These calculated values have been blurred a little, so none is exact.

The value we adopt for the approximate hybrid DFT (HSE06) complex binding energy (positive if bound) for EF = Ev + Eg/2 of a Na–N defect pair (Na_Cu–N_O) in cuprite (Cu2O) is about -0.76 eV.
With approximate hybrid DFT (HSE06), the complex binding energy (positive if bound) for Fermi level at the host's own trapped hole's level for a vacancy–In defect pair (V_O–In_Ga) in monoclinic Ga2O3 is about -0.03 eV.
For a vacancy–Si defect pair (V_O–Si_La) in hexagonal La2O3, approximate hybrid DFT (HSE06) gives the complex binding energy (positive if bound) for (Si_La–V_O)^{•••} from Si_La^{•} + V_O^{••} as about 0.30 eV.
Approximate PBE0 complex binding energy (positive if bound) for (Mg_Hf–Sr_Hf)^{×} from Mg_Hf^{×} + Sr_Hf^{×} for a Sr–Mg defect pair (Sr_Hf–Mg_Hf) in monoclinic HfO2 (P21/c) (remark: the host may rearrange around Mg_Hf–Sr_Hf(0); the host may rearrange around Sr_Hf(0)): 1.51 eV.
At the approximate hybrid DFT (HSE06) level, the complex binding energy (positive if bound) for (P_N–Sn_Ga)^{•} from P_N^{×} + Sn_Ga^{•} for a Sn–P defect pair (Sn_Ga–P_N) in wurtzite GaN (P63mc) is about 0.13 eV.
Here the complex binding energy (positive if bound) for (N_B–V_B)′ from N_B^{×} + V_B′ for a vacancy–N defect pair (V_B–N_B) in hexagonal BN (remark: v_B can rearrange into a lower defect) is given by approximate DFT (r2SCAN) as about 0.98 eV.
As for a H–As defect pair (H_i–As_Te) in zinc-blende CdTe, the complex binding energy (positive if bound) for (As_Te–H_i)^{×} from As_Te′ + H_i^{•} with approximate hybrid DFT (HSE06) comes out at about 1.1 eV.
